Estimates from a network trained on simulations for materials that may not exist.

## LaBO3 [P21/m], O-site F (F_O)
ML-DFT-HSE06 results
remark: further charges may be stable
transition level above valence band (0/-1): 4.8 eV

## ordered Mg0.75Zn0.25Te [I-42m], Te antisite on the Mg site (Te_Mg)
ML-r²SCAN with HSE06 band edges results
remark: further charges may be stable
transition level above valence band (0/-1): 1.9 eV

## WTiMgO6 [R3], Mg antisite on the W site (Mg_W)
ML-DFT-HSE06 results
remark: further charges may be stable
transition level above valence band (0/-1): 1.5 eV

## Be2CaN2 [I4/mcm], interstitial N (N_i)
ML-r²SCAN with HSE06 band edges results
remark: further charges may be stable
transition level above valence band (0/-1): 1.7 eV

## ZrTiO4 [I41/amd], O vacancy
ML-DD-RSH-CAM results
remark: further charges may be stable
transition level above valence band (0/-1): 5.5 eV

## SrAuSnF7 [P-1], Sr vacancy
ML-r²SCAN with HSE06 band edges results
remark: further charges may be stable
transition level above valence band (0/-1): 1.0 eV

## Cr8ZnCd3S16 [P63mc], S vacancy (V_S)
ML-DD-RSH-CAM results
remark: further charges may be stable
transition level above valence band (0/-1): 2.1 eV

## GaAgSe2 [I-42d], Ag antisite on the Ga site (Ag_Ga)
ML-DD-RSH-CAM results
remark: further charges may be stable
transition level above valence band (0/-1): 0.5 eV

## Be2YC2O6F3 [Pbcn], Y-site Sn (Sn_Y)
ML-r²SCAN with HSE06 band edges results
remark: further charges may be stable
transition level above valence band (0/-1): 3.5 eV

## BaZnSe2 [Pna21], interstitial Ba (Ba_i)
ML-r²SCAN with HSE06 band edges results
remark: further charges may be stable
transition level above valence band (0/-1): 2.5 eV

## CsCa2Si3O9H [P-1], Si vacancy (V_Si)
ML-r²SCAN with HSE06 band edges results
remark: further charges may be stable
transition level above valence band (0/-1): 2.5 eV

## Mo2Sr5N7 [P-1], N-site C (C_N)
ML-DFT-HSE06 results
remark: further charges may be stable
transition level above valence band (0/-1): 0.9 eV

## SiO2 [P3m1], O-site N (N_O)
ML-DFT-HSE06 results
remark: further charges may be stable
transition level above valence band (0/-1): 3.6 eV

## Tb3AgSiS7 [P63], Ag on Tb's site
ML-DFT-HSE06 results
remark: further charges may be stable; 4f levels left out
transition level above valence band (0/-1): 0.4 eV

## CrMg2SbO6 [P21/m], Mg antisite on the Cr site (Mg_Cr)
ML-r²SCAN with HSE06 band edges results
remark: further charges may be stable
transition level above valence band (0/-1): 1.0 eV

## Al2MgO4 [P21], interstitial O (O_i)
ML-r²SCAN with HSE06 band edges results
remark: further charges may be stable
transition level above valence band (0/-1): 3.0 eV